KTl2SbI6 (space group R3), (10-11) surface
functional: ML-r2SCAN+rVV10
surface energy per unit area: 0.17 J/m2